Approximate values from a learned model (not simulated directly):

ML-r2SCAN with HSE06 band edges run on AlGaN2(10-10) with a Ti3Pt5 overlayer (remark: this method failed a lab check) finished: n-type barrier height = 1.62 eV
ML-r2SCAN with HSE06 band edges run on 4H-SiC(000-1) with a VGe2 overlayer (remark: this method failed a lab check) finished: n-type barrier height = 1.85 eV
ML-r2SCAN with HSE06 band edges run on YCu5 on SiGe(001) (remark: this method failed a lab check) finished: n-type barrier height = 0.38 eV
ML-r2SCAN with HSE06 band edges run on diamond(110) with a HfGe2 overlayer (remark: this method failed a lab check) finished: n-type barrier height = 4.25 eV
ML-r2SCAN with HSE06 band edges run on HfNi2Ga on H-terminated diamond(001) (remark: this method failed a lab check) finished: n-type barrier height = 4.91 eV
ML-r2SCAN with HSE06 band edges run on 6H-SiC(000-1) with a W5Si3 overlayer (remark: this method failed a lab check) finished: n-type barrier height = 1.21 eV
ML-r2SCAN with HSE06 band edges run on Si(111) with a ScNiGa2 overlayer, with interfacial C (remark: this method failed a lab check) finished: n-type barrier height = 0.32 eV
ML-r2SCAN with HSE06 band edges run on LaRu2 on 6H-SiC(000-1) (remark: this method failed a lab check) finished: n-type barrier height = 1.27 eV